Estimated by a model fitted to DFT

When Fe substituting for Zn adjacent to N substituting for O in ZnO is calculated with ML-HSE06, the binding energy E_b (Fe_Zn^+ + N_O^0 -> (Fe_Zn–N_O)^+, positive if bound) is 0.8 eV.

When Al on Hf's site next to interstitial Cr in monoclinic HfO2 [P21/c] is calculated with surrogate HSE06, the binding energy E_b (Al_Hf^- + Cr_i^2+ -> (Al_Hf–Cr_i)^+, positive if bound) is 1.55 eV.

We ran ML-estimated HSE06 on Zn substituting for Al adjacent to Zn substituting for Al in AlN (remark: shallow levels aren't counted) and found that its trap level E_t − E_v (−/2−) is 1.76 eV.

When interstitial Co diffusion in monoclinic ZrO2 (q = +1) is calculated with estimated r²SCAN, the migration barrier is 2.85 eV.

When Si on N's site next to Y on Ga's site in wurtzite GaN [P63mc] is calculated with estimated HSE06, the binding energy E_b (Si_N^0 + Y_Ga^0 -> (Si_N–Y_Ga)^0, positive if bound) is -0.05 eV.

We ran ML-HSE06 on F substituting for O adjacent to Se substituting for O in rutile SnO2 (remark: shallow levels aren't counted) and found that its trap level E_t − E_v (3+/+) is 0.67 eV.

When Se on P's site next to Te on P's site in zinc-blende GaP [F-43m] is calculated with estimated HSE06, the binding energy E_b (Se_P^+ + Te_P^+ -> (Se_P–Te_P)^2+, positive if bound) is -0.37 eV.

When N migration by the interstitial mechanism in Ga2O3 [C2/m] (β-phase, charge -1) is calculated with surrogate r²SCAN, the migration barrier is 1.34 eV.

When interstitial S diffusion in diamond-cubic C (q = -2) is calculated with ML-HSE06, the migration barrier is 3.92 eV.

We ran surrogate HSE06 on Ca substituting for Zr adjacent to Y substituting for Hf in ordered Hf0.5Zr0.5O2 [Pc, no. 7] (ordered alloy phase) and found that its binding energy E_b (Ca_Zr^0 + Y_Hf^- -> (Ca_Zr–Y_Hf)^-, positive if bound) is 0.28 eV.

We ran ML-estimated HSE06 on Ag substituting for Si adjacent to C substituting for O in low quartz (SiO2) and found that its binding energy E_b (Ag_Si^3- + C_O^0 -> (Ag_Si–C_O)^3-, positive if bound) is 0.55 eV.

When a Na-vacancy complex in Ge is calculated with ML-predicted HSE06 (remark: shallow levels aren't counted), the trap level E_t − E_v (2−/3−) is 0.61 eV.

When Na substituting for In adjacent to Se substituting for O in InGaZnO4 [P2/m, no. 10] (ordered alloy phase) is calculated with estimated HSE06, the binding energy E_b (neutral pair from neutral constituents, positive if bound) is 2.39 eV.

When K migration by the vacancy mechanism in SiC [P63mc] (4H, on C's site, paired with a vacancy of C, charge -1) is calculated with ML-r²SCAN, the migration barrier is 4.29 eV.

When Ag substituting for Si adjacent to Ti substituting for Hf in zircon-type HfSiO4 is calculated with ML-HSE06, the binding energy E_b (neutral pair from neutral constituents, positive if bound) is 0.68 eV.

We ran estimated HSE06 on S substituting for As adjacent to Sr substituting for Ga in GaAs and found that its binding energy E_b (S_As^+ + Sr_Ga^- -> (S_As–Sr_Ga)^0, positive if bound) is 0.88 eV.

When Mo on B's site next to N on As's site in cubic BAs [F-43m] is calculated with ML-HSE06, the binding energy E_b (Fermi energy at mid-gap, positive if bound) is 1.39 eV.

When vacancy-mediated La diffusion on the Mg sublattice in MgO (q = -1) is calculated with ML-r²SCAN, the migration barrier is 3.1 eV.

We ran ML-estimated HSE06 on Mg on Mo's site next to interstitial H in 2H-MoS2 [P63/mmc] and found that its binding energy E_b (Mg_Mo^2- + H_i^+ -> (Mg_Mo–H_i)^-, positive if bound) is 1.43 eV.

We ran estimated HSE06 on interstitial Pd diffusion in zinc-blende ZnS (q = +2) and found that its migration barrier is 0.79 eV.

When Ca substituting for B adjacent to Ti substituting for B in h-BN [P63/mmc, no. 194] is calculated with surrogate HSE06 (remark: shallow levels aren't counted), the acceptor ionization energy (0/−) is 3.9 eV.

We ran ML-predicted HSE06 on Sc on Al's site next to a vacancy of Al in alpha-Al2O3 [R-3c] and found that its binding energy E_b (Fermi energy at the conduction band edge, positive if bound) is 0.21 eV.

We ran ML-predicted HSE06 on As substituting for Ge adjacent to interstitial Fe in zinc-blende Si0.5Ge0.5 (ordered alloy phase) (remark: shallow levels aren't counted) and found that its trap level E_t − E_v (2+/+) is 0.14 eV.

When vacancy-mediated Si diffusion on the Zn sublattice in ZnTe (q = 0) is calculated with ML-predicted HSE06, the migration barrier is 1.94 eV.

We ran ML-estimated r²SCAN on vacancy-mediated Cu diffusion on the Si sublattice in fluorite-type CoSi2 and found that its migration barrier is 1.68 eV.

When Hf on Si's site next to Te on N's site in β-Si3N4 [P63/m] is calculated with ML-predicted HSE06, the binding energy E_b (Hf_Si^0 + Te_N^2+ + h⁺ -> (Hf_Si–Te_N)^3+, positive if bound) is 0.93 eV.

We ran surrogate HSE06 on Fe substituting for Ga adjacent to Ge substituting for Ga in CuAu-I ordered In0.5Ga0.5As (ordered alloy phase) (remark: shallow levels aren't counted) and found that its trap level E_t − E_v (+/0) is 0.09 eV.

We ran surrogate r²SCAN on F migration by the interstitial mechanism in GaSb [F-43m] (zinc-blende, charge +1) and found that its migration barrier is 0.87 eV.

We ran surrogate HSE06 on Sc substituting for Ti adjacent to interstitial Mn in anatase (TiO2) and found that its binding energy E_b (Sc_Ti^- + Mn_i^0 -> (Sc_Ti–Mn_i)^-, positive if bound) is 0.13 eV.

When Re migration by the interstitial mechanism in ZnSe [F-43m] (zinc-blende, charge -1) is calculated with ML-r²SCAN, the migration barrier is 0.97 eV.

When interstitial Ti diffusion in InP (q = 0) is calculated with surrogate HSE06, the migration barrier is 1.18 eV.

We ran ML-estimated HSE06 on Li substituting for Al adjacent to Si substituting for La in rhombohedral perovskite LaAlO3 and found that its binding energy E_b (Li_Al^+ + Si_La^2+ -> (Li_Al–Si_La)^3+, positive if bound) is 0.85 eV.